Estimated by a model fitted to DFT

## sapphire (aluminum(III) oxide), In-Si pair (In_{Al}–Si_{O})
ML-predicted HSE06 results
remark: shallow levels aren't counted
trap level E_t − E_v (2+/+): 3.16 eV

## HfO2 (space group Pca21), Al on Hf's site next to Lu on Hf's site
ML-HSE06 results
remark: shallow levels aren't counted
trap level E_t − E_v (+/0): 0.5 eV

## ordered Hf₀.₅Zr₀.₅O₂ (space group Pc, monoclinic), Lu-P pair (Lu_{Hf}–P_{O}), long-range-ordered alloy
estimated HSE06 results
remark: shallow levels aren't counted
trap level E_t − E_v (2+/0): 2.67 eV